Machine-learning estimates, not calculations

With ML-r²SCAN+rVV10, we obtain for cubic cadmium selenide (110) with a rutile iridium oxide (100) overlayer (remark: this method failed a lab check: work of separation) a work of separation of 1.22 J/m².
Calculations on orthorhombic Cs2Se3(010) with a fluorite-type praseodymium dihydride (110) overlayer with ML-r²SCAN+rVV10 (remark: this method failed a lab check: work of separation) yield a work of separation of 0.88 J/m².
With ML-r²SCAN+rVV10, we obtain for orthorhombic lead zirconate (001) with a chalcopyrite copper aluminum ditelluride (001) overlayer a work of separation of 0.49 J/m².
Calculations on magnesium(0001)/niobium monoboride (111) (CrB type) with ML-r²SCAN+rVV10 (remark: this method has passed no lab check, and failed one on pairs that react) yield a work of separation of 2.52 J/m².
With ML-r²SCAN+rVV10, we obtain for cubic rubidium chloride (100) with a trigonal MgAl2C2(10-11) overlayer a work of separation of 0.34 J/m².
Calculations on Pnma Sb2S3(100) on P4/nmm BiOF(001) with ML-r²SCAN+rVV10 yield a work of separation of 0.26 J/m².
Calculations on Pnma Cr3C2(001) on Pm-3m CsBr(110) with ML-r²SCAN+rVV10 (remark: this method failed a lab check: work of separation) yield a work of separation of 0.56 J/m².
Calculations on tetragonal mercuric iodide (001) with a cubic cadmium telluride (100) overlayer with ML-r²SCAN+rVV10 yield a work of separation of 0.27 J/m².
With ML-r²SCAN+rVV10, we obtain for Al3Sc(111)/tungsten trioxide (001) (monoclinic tungsten trioxide type) (remark: this method failed a lab check: a work of adhesion's change between two substrates) a work of separation of 2.09 J/m².
With ML-r²SCAN+rVV10, we obtain for 1T'-MoTe2(001) with a hexagonal zirconium(10-10) overlayer a work of separation of 1.85 J/m².
Calculations on cubic calcium(111) with a hexagonal Pt2B(10-10) overlayer with ML-r²SCAN+rVV10 yield a work of separation of 3.22 J/m².
With ML-r²SCAN+rVV10, we obtain for cubic lithium telluride (110) with an orthorhombic indium(I) iodide (010) overlayer a work of separation of 0.39 J/m².
With ML-r²SCAN+rVV10, we obtain for orthorhombic BaSiN2(010) with a hexagonal tungsten carbide (10-11) overlayer (remark: this method failed a lab check: work of separation) a work of separation of 1.25 J/m².
Calculations on P4/nmm ZrSiS(001) on Fm-3m SrF2(111) with ML-r²SCAN+rVV10 (remark: this method failed a lab check: work of separation) yield a work of separation of 0.39 J/m².
With ML-r²SCAN+rVV10, we obtain for cubic barium oxide (100) with an orthorhombic ruthenium diboride (110) overlayer (remark: this method failed a lab check: work of separation) a work of separation of 0.98 J/m².
Calculations on L10 platinum manganese (110) with a bcc niobium(110) overlayer with ML-r²SCAN+rVV10 yield a work of separation of 4.34 J/m².
With ML-r²SCAN+rVV10, we obtain for cubic zirconium dodecaboride (100) with an orthorhombic platinum monogermanide (001) overlayer a work of separation of 2.46 J/m².
With ML-r²SCAN+rVV10, we obtain for cubic titanium carbide (100) with a trigonal tantalum hemicarbide (10-10) overlayer a work of separation of 4.64 J/m².
With ML-r²SCAN+rVV10, we obtain for Fm-3m Ni(111) on P63/mmc Zr2InN(0001) a work of separation of 5 J/m².
Calculations on palmierite-type Ba3P2O8(0001) with an ilmenite-type calcium stannate (0001) overlayer with ML-r²SCAN+rVV10 yield a work of separation of 1.53 J/m².
Calculations on Fm-3m NiSi2(111) on P3221 CaIr2P2(0001) with ML-r²SCAN+rVV10 (remark: this method failed a lab check: work of separation) yield a work of separation of 2.37 J/m².
Calculations on defect chalcopyrite zinc indium selenide (001) with a cubic silicon(100) overlayer with ML-r²SCAN+rVV10 yield a work of separation of 1.51 J/m².
Calculations on tetragonal niobium phosphide (101) with a hexagonal LaGa2(10-11) overlayer with ML-r²SCAN+rVV10 yield a work of separation of 2.19 J/m².
With ML-r²SCAN+rVV10, we obtain for tetragonal BaCu2O2(001) with a tetragonal manganese aluminum (001) overlayer (remark: this method failed a lab check: work of separation) a work of separation of 1.92 J/m².